Surrogate-model predictions

At the ML-estimated HSE06 hybrid DFT level, H in an interstitial position adjacent to a substitutional B impurity at the Y site in cubic Y2O3 shows a binding energy of the complex (positive means attraction) for (B_Y–H_i)³⁻ formed from B_Y²⁻ + H_i⁻ of 0.27 eV.
According to estimated HSE06 hybrid DFT, C on Hf's site next to interstitial Be in monoclinic HfO2 (P21/c) has a binding energy of the complex (positive means attraction) for (C_Hf–Be_i)³⁻ formed from C_Hf³⁻ + Be_i⁰ of 3.59 eV.
At the ML-HSE06 hybrid DFT level, Si on O's site next to Sr on Zr's site in monoclinic ZrO2 (P21/c) shows a binding energy of the complex (positive means attraction) for (Si_O–Sr_Zr)²⁺ formed from Si_O⁴⁺ + Sr_Zr²⁻ of 2.4 eV.
According to ML-HSE06 hybrid DFT, a substitutional Sn impurity at the Ga site adjacent to an In antisite on the Ga site in InGaZnO4 (P2/m) (an ordered alloy) has a binding energy of the complex (positive means attraction) for (In_Ga–Sn_Ga)⁺ formed from In_Ga⁰ + Sn_Ga⁺ of 0 eV.